Surrogate-model predictions

estimated HSE06 run on bulk hexagonal BN, In_B-Si_B complex finished: energy released by the reaction In_B(0) + Si_B(0) → In_B–Si_B(0) = 0.49 eV
ML-predicted HSE06 run on m-ZrO2, Sr occupying one Zr site in the first coordination shell of Cu at a site normally held by Zr (remark: shallow levels aren't counted) finished: (-3/-4) level measured from the valence band maximum = 2.64 eV
ML-HSE06 run on bixbyite In2O3, nearest-neighbor pair of gallium replacing an indium atom and calcium replacing an indium atom (remark: shallow levels aren't counted) finished: 0/-1 ionization level above the VBM = 0.9 eV
estimated HSE06 run on zinc-blende ZnTe, Si substituting for Zn next to a vacancy on the Te sublattice (remark: shallow levels aren't counted) finished: thermodynamic charge transition level (+2/0) from the valence band = 1.09 eV
ML-estimated HSE06 run on alpha-SnO (P4/nmm), C at a Sn site next to Ta replacing a Sn atom (remark: shallow levels aren't counted) finished: ε(+3/+1) − E_V = 0.04 eV
ML-HSE06 run on rock-salt MgO, Sc at a site normally held by Mg with Ga substituting for Mg as its nearest neighbour finished: pair binding energy (Ga_Mg(+1) + Sc_Mg(+1) → Ga_Mg–Sc_Mg(+2)) = -0.41 eV
estimated HSE06 run on polar orthorhombic HfO2, Na interstitial beside a N atom occupying an O site finished: Fermi-level-dependent binding energy at the host's own trapped hole's level = -0.7 eV
surrogate HSE06 run on α-Al2O3, substitutional Nb on the Al site immediately neighbouring the C_Al substitutional defect (remark: shallow levels aren't counted) finished: transition level below conduction band (+1/0) = 3.65 eV
ML-HSE06 run on SiC, interstitially diffusing Ta with charge 0, 3C finished: long-range migration barrier = 1.61 eV
estimated HSE06 run on diamond-cubic Ge (Fd-3m), 1NN complex of Zn on the Ge sublattice with the C_Ge substitutional defect finished: neutral binding energy = 0.4 eV
ML-predicted HSE06 run on hexagonal GaN, extra Ga atom between lattice sites immediately neighbouring the Fe-on-Ga substitution finished: energy released by the reaction Fe_Ga(-1) + Ga_i(+1) → Fe_Ga–Ga_i(0) = 1.95 eV
ML-estimated HSE06 run on beta-Si3N4 (P6_3/m), phosphorus replacing silicon adjacent to interstitial vanadium finished: binding energy of the complex (EF at the CBM, energy released on pairing) = 1.45 eV